Machine-learning estimates, not calculations

orthorhombic AuSn$_{4}$(010) grown on A15 Cr$_{3}$Si(110); surrogate r²SCAN+rVV10; work of separation 3.06 J/m²
rhombohedral CdCN$_{2}$(01-12) grown on rhombohedral Sb$_{2}$TeSe$_{2}$(0001); surrogate r²SCAN+rVV10; work of separation 0.37 J/m²
orthorhombic ScGe(111) grown on C49 HfGe$_{2}$(010); surrogate r²SCAN+rVV10; work of separation 2.1 J/m²
P-6m2 ZrTe(10-11) on C2/m Y2Si2O7(010); surrogate r²SCAN+rVV10 (remark: this method failed a lab check: work of separation); work of separation 1.32 J/m²
hexagonal VB$_{2}$(10-11) grown on FeB-type TiB(101); surrogate r²SCAN+rVV10; work of separation 5.4 J/m²
β-Zr$_{2}$N$_{2}$S(0001) grown on trigonal CaZn$_{2}$As$_{2}$(0001); surrogate r²SCAN+rVV10; work of separation 0.75 J/m²
Pnnm RuP2(010) on Fdd2 Sr3As4(010); surrogate r²SCAN+rVV10; work of separation 1.02 J/m²
cubic TaN(100) grown on orthorhombic Nb$_{2}$B$_{3}$(111); surrogate r²SCAN+rVV10; work of separation 3.36 J/m²
hexagonal close-packed Os(0001) grown on AlB2-type ThNi$_{2}$(10-11); surrogate r²SCAN+rVV10; work of separation 4.22 J/m²
trigonal SrZn$_{2}$As$_{2}$(10-11) grown on PbFCl-type LaSF(001); surrogate r²SCAN+rVV10; work of separation 0.77 J/m²
cubic CoSi(110) grown on orthorhombic CrB(010); surrogate r²SCAN+rVV10; work of separation 3.99 J/m²
rock salt-structured TiN(001)/Pb(001) interface; surrogate r²SCAN+rVV10 (remark: this method has passed no lab check, and failed one on pairs that react); work of separation 0.8 J/m²